Estimates from a network trained on simulations for materials that may not exist (not simulated directly):

When Pm-3m ScAl3(100) on Fm-3m LiI(100) is calculated with ML-r²SCAN+rVV10 with HSE06 band edges (remark: this method failed a lab check), the electron barrier height is 2.02 eV.
We ran ML-r²SCAN+rVV10 with HSE06 band edges on a ZrN(100) (Fm-3m)/AlGaN2(100) (Pmc21) [wurtzite (11-20)] stack, lattice match 2 (remark: this method failed a lab check) and found that its electron barrier height is 1.70 eV.
When a Ta(110) (Im-3m)/HgSc2S4(100) (Fd-3m) stack is calculated with ML-r²SCAN+rVV10 with HSE06 band edges (remark: this method failed a lab check), the electron barrier height is -0.22 eV.
When Im-3m Mo(110) on P42/nmc HgI2(001) is calculated with ML-r²SCAN+rVV10 with HSE06 band edges (remark: this method failed a lab check), the electron barrier height is 0.26 eV.
When a LaCuO3(01-12) (R-3c)/BaSe3(100) (P-421m) stack is calculated with ML-r²SCAN+rVV10 with HSE06 band edges (remark: this method failed a lab check), the electron barrier height is 1.27 eV.
We ran ML-r²SCAN+rVV10 with HSE06 band edges on a Mo3Ge(110) (Pm-3n)/NaCl(100) (Fm-3m) stack (remark: this method failed a lab check) and found that its electron barrier height is 1.53 eV.
We ran ML-r²SCAN+rVV10 with HSE06 band edges on Fm-3m NdSb(100) on P3121 B2O3(01-11) (remark: this method failed a lab check; 4f levels left out) and found that its electron barrier height is 2.68 eV.
When P63/mmc Ta2AlC(0001) on P-3m1 SrMg2N2(0001) is calculated with ML-r²SCAN+rVV10 with HSE06 band edges (remark: this method failed a lab check), the electron barrier height is 1.70 eV.
When an Yb(110) (Fm-3m)/Sc2S3(001) (Fddd) stack is calculated with ML-r²SCAN+rVV10 with HSE06 band edges (remark: this method failed a lab check), the electron barrier height is 0.12 eV.
When a TiN(100) (Fm-3m)/Al2O3(100) (C2/m) stack is calculated with ML-r²SCAN+rVV10 with HSE06 band edges (remark: this method failed a lab check), the electron barrier height is 1.52 eV.
We ran ML-r²SCAN+rVV10 with HSE06 band edges on a TaS2(0001) (P63/mmc)/ZnGeAs2(100) (I-42d) stack (remark: this method failed a lab check) and found that its electron barrier height is 0.84 eV.
When a Nb3Pt(100) (Pm-3n)/MoS2(0001) (R3m) stack is calculated with ML-r²SCAN+rVV10 with HSE06 band edges (remark: this method failed a lab check), the electron barrier height is 0.61 eV.